Approximate values from a learned model for real and hypothetical materials

Crystal & Symmetry & Method & Abbe's number \\
\hline
monoclinic MgCoS3O8 & C2/m, no. 12 & ML-r²SCAN+U shifted to the HSE06 gap & 40.7 \\
Ca3ZnTe4 & I-42m & ML-r²SCAN+rVV10 with independent particles and G0W0's gap & 12.9 \\
Ba2MgBe2Zn3F16 & P2221 & ML-r²SCAN shifted to the HSE06 gap & 110 \\
monoclinic Ra2CdO2Br2 & C2/m, no. 12 & ML-r²SCAN+rVV10 shifted to the HSE06 gap & 32.5 \\
monoclinic KZnAuS2 & P2/c, no. 13 & ML-r²SCAN+rVV10 shifted to the HSE06 gap & 13.5 \\
tetragonal Rb2HfCl5F & I4mm, no. 107 & ML-r²SCAN+rVV10 shifted to the HSE06 gap & 38.5 \\
orthorhombic Sb6H12Cl4Hg2N4 & Fddd, no. 70 & ML-r²SCAN+rVV10 shifted to the HSE06 gap & 9.0 \\
monoclinic Zn(NH3)2(NH2)Cl & P21/c, no. 14 & ML-r²SCAN+rVV10 shifted to the HSE06 gap & 50.4 \\
monoclinic Cs4BeO3 & P21, no. 4 & ML-r²SCAN+rVV10 shifted to the HSE06 gap & 22.1 \\
triclinic Ga30H40S2 & P-1, no. 2 & ML-r²SCAN+rVV10 shifted to the HSE06 gap & 9.5 \\
trigonal CdHg2F6 & P-31m, no. 162 & ML-r²SCAN shifted to the HSE06 gap & 35.5 \\
monoclinic FeNiGe4H12O12 & P21/c, no. 14 & ML-r²SCAN+U+rVV10 shifted to the HSE06 gap & 38.3 \\